# Values estimated by a neural network (not first-principles results)

Within ML-r2SCAN, CsYGe₃Zr₈N₁₆ (space group Pmmm, orthorhombic) is found to have a volumetric mass density of 5.37 g/cm3.
Within ML-r2SCAN with HSE06's shift, amorphous La78Ta15Ni7 oxide (remark: a learned potential made the glass; this method failed a lab check) is found to have a refractive index (633 nm) of 2.087.
Na3AlSb2 (space group Fmm2) was studied in ML-r2SCAN + SOC, where its r2SCAN-calculated gap including spin-orbit effects equals 1.03 eV.
Ta₁₁W₅ (space group Pm, monoclinic) was studied in ML-r2SCAN, where its volumetric mass density equals 17.6 g/cm3.